# Approximate values from a learned model

When a missing silver atom in silver molybdate (space group Fddd, orthorhombic) is calculated with ML-HSE06 hybrid DFT (remark: further charges may be stable), the trap level E$_{t}$ − E$_{v}$ (0/−) is 0.44 eV.